Predictions of a model fitted to DFT for known or invented materials (not calculations):

We ran ML-BEEF-vdW, on RPBE's structures on MgRh$_{6}$SiP$_{3}$(11-22) surface (space group P-6m2, no. 187) and found that its ΔE$_{ads}$ of H* (DFT, BEEF-vdW) is -0.5 eV.
We ran ML-RPBE on LaSnO(021) surface (space group Cmcm, no. 63) and found that its adsorption energy of atomic oxygen at the GGA-RPBE level is -0.6 eV.
We ran ML-RPBE on MnVSb$_{6}$(11-2) surface (space group C2/m, no. 12) and found that its adsorption energy of atomic hydrogen at the GGA-RPBE level is 0.2 eV.
When Ba$_{2}$Al$_{3}$C$_{4}$(0001) surface (space group P6$_{3}$/mmc, no. 194) is calculated with ML-DFT-r2SCAN, the energy of hydrogen adsorption with the regularized-restored SCAN (r²SCAN) functional is -0.7 eV.
We ran ML-RPBE on Pd$_{8}$AlP$_{2}$(131) surface (space group C2/m, no. 12) and found that its adsorption energy of atomic chlorine at the GGA-RPBE level is -0.9 eV.
When the (01-12) surface of GdAgO2 (space group R-3m) is calculated with an ML model of the study of adsorption in HSE06 (starting from r2SCAN's structures), the HSE06 adsorption energy of H is 0.2 eV.
When the (103) surface of LaMgSb2Pt (space group I222) is calculated with ML-BEEF-vdW, on RPBE's structures, the ΔE$_{ads}$ of O* (DFT, BEEF-vdW) is -1.0 eV.
We ran an ML model of the study of adsorption in HSE06 (starting from r2SCAN's structures) on Sc$_{2}$FeRh$_{5}$B$_{2}$(311) surface (space group P4/mbm, no. 127) and found that its HSE06 adsorption energy of N is -1.0 eV.
When Zn(111) surface (space group Fm-3m, no. 225) is calculated with ML-RPBE, the adsorption energy of atomic carbon at the GGA-RPBE level is 4.2 eV.
We ran an ML model of the study of adsorption in HSE06+D4 (starting from r2SCAN's structures) on NbMnN$_{3}$(150) surface (space group Cmcm, no. 63) and found that its energy of adsorption of CO from the D4-corrected HSE06 hybrid functional is -1.2 eV.
When BeS(110) surface (space group F-43m, no. 216) is calculated with an ML model of the study of adsorption in HSE06 (starting from r2SCAN's structures), the adsorption energy E$_{ads}$ of OH calculated with the HSE06 hybrid functional is 1.2 eV.
We ran ML-DFT-r2SCAN on Fe$_{3}$Te$_{2}$Se$_{6}$(10-11) surface (space group R-3, no. 148) and found that its energy of hydrogen adsorption with the regularized-restored SCAN (r²SCAN) functional is 0.1 eV.
When YZr$_{5}$N$_{6}$(10-1) surface (space group C2/m, no. 12) is calculated with ML-DFT-r2SCAN, the energy of nitrogen adsorption with the regularized-restored SCAN (r²SCAN) functional is 0.3 eV.
We ran ML-DFT-r2SCAN on BaZn$_{9}$Ga$_{4}$(010) surface (space group Pmm2, no. 25) and found that its energy of hydrogen adsorption with the regularized-restored SCAN (r²SCAN) functional is -0.1 eV.
We ran ML-RPBE on Ra$_{6}$BiSe$_{8}$(110) surface (space group Fm-3m, no. 225) and found that its adsorption energy of atomic chlorine at the GGA-RPBE level is -0.7 eV.
When FeCo(101) surface (space group P4/mmm, no. 123) is calculated with ML-RPBE, the adsorption energy of atomic oxygen at the GGA-RPBE level is -0.4 eV.